Source of all values: a machine-learned model estimating the named method's output, not calculations or measurements. Some random noise has been added.

Q: What is the ML-estimated HSE binding energy (positive if they attract) (between neutral defects) for the S–W complex (S$_{O}$–W$_{i}$) in ferroelectric orthorhombic HfO$_2$? A: 0.64 eV.
This section concerns a vacancy of O next to Zn on Mg's site in MgO (Fm-3m), whose E_bind (> 0 is attractive) for neutral pair from neutral constituents in ML-estimated HSE is about 1.34 eV.
Applied to the complex formed by an interstitial carbon atom and manganese substituting for molybdenum in 2H-molybdenum disulfide (No. 194), ML-estimated HSE gives the association energy for neutral defects (positive = bound) as about 1.4 eV.
The value we adopt for the ML-estimated HSE binding energy for neutral pair from neutral constituents (positive means attraction) of the Te_Se–Hf_W pair in 2H-Se2W is about 0.6 eV.
The ML-estimated HSE result for the neutral-state binding energy of an added oxygen atom on top of the layer and a single fluorine adatom on neighbouring sites in MoSe2 monolayer is 0.3 eV.
With exchange and correlation described by ML-estimated HSE, the pairing energy for neutral pair from neutral constituents (> 0 is attractive) for a pair made of a vacancy on the P sublattice and Ni at an interstitial site in 3C-GaP is 2.64 eV.
For the binding energy Eb (neutral defects, energy cost of separating the pair) of the Bi–Hf complex (Bi_In–Hfᵢ) in indium phosphide (InP), ML-estimated HSE yields 0.6 eV.
With the ML-estimated HSE functional, the binding energy (positive if they attract) (between neutral defects) for B<sub>i</sub>-Si<sub>N</sub> in AlN works out to 5.5 eV.
ML-estimated HSE | a complex of manganese at an interstitial site and manganese at an interstitial site in α-stannous oxide (P4/nmm) | E_bind (energy released on pairing) for neutral pair from neutral constituents | 0.59 eV
At the ML-estimated HSE level, the pairing energy for neutral defects (> 0 is attractive) for Sc in an interstitial position next to Cr in an interstitial position ($\mathrm{Sc_{i}}$–$\mathrm{Cr_{i}}$) in InGaZnO$_4$ (P2/m, no. 10, an ordered alloy) is about -0.4 eV.
The binding energy of the complex for neutral defects (positive = bound) for Te on O's site next to interstitial Mn in α-Al2O3 (R-3c), according to ML-estimated HSE, is -0.3 eV.
